Crystal; Space group; Method; Remark; Result
amorphous Al₂O₃/Ca₃Au interface, with 2 interfacial O atoms per nm²; -; ML-DFT-r2SCAN; a learned potential made the glass; unrelaxed work of adhesion 2.61 J/m2
tetragonal In₆AgLa; No. 123; ML-DFT-r2SCAN; -; bulk modulus B 56 GPa